1. Ca4Cd3H14 (calcium cadmium hydride) (P-62m): ML-DFT-r2SCAN ionic permittivity 12.6